Estimates for ideal, clean interfaces

surrogate r²SCAN+rVV10 gives full-Heusler Co2FeSi (110) deposited on orthorhombic SrN6 (113) (remark: this method failed a lab check: work of separation) a work of separation of 0.75 J/m².
surrogate r²SCAN+rVV10 gives hexagonal CuS (0001) deposited on orthorhombic Nb2B3 (010) a work of separation of 3.59 J/m².
surrogate r²SCAN+rVV10 predicts that hcp Er (0001) deposited on hexagonal MnTe (0001) (remark: this method failed a lab check: work of separation) has a work of separation of 1.81 J/m².
surrogate r²SCAN+rVV10 predicts that a Pt (111) coating on molybdenum disilicide-structured MoSi2 (110) (remark: this method has passed no lab check, and failed one on pairs that react) has a work of separation of 4.23 J/m².